formula; symmetry; functional; predicted least direct gap [eV]
monoclinic Ti3Sc6S10O5; C2/c, monoclinic; ML-HSE06; 1.48